* RuNi14Rh (space group Amm2): ML-r2SCAN free-carrier plasma frequency 4.15 eV
* Sc13Al3Ir4Pd9 (space group C2221): ML-r2SCAN free-carrier plasma frequency 2.87 eV
* In3SnPd4Sr2 (space group P-4m2): ML-r2SCAN free-carrier plasma frequency 4.63 eV
* SrNi5Zn7 (space group Imm2): ML-r2SCAN free-carrier plasma frequency 4.03 eV
* Rh2BaAsP (space group I4mm): ML-r2SCAN free-carrier plasma frequency 3.93 eV
* PdNi8S8 (space group Fm-3m): ML-r2SCAN free-carrier plasma frequency 2.83 eV
* BaPtAl (space group Pnma): ML-r2SCAN free-carrier plasma frequency 3.22 eV
* Mo3Ag3Zn11Al3Zr3 (space group P4mm): ML-r2SCAN free-carrier plasma frequency 3.25 eV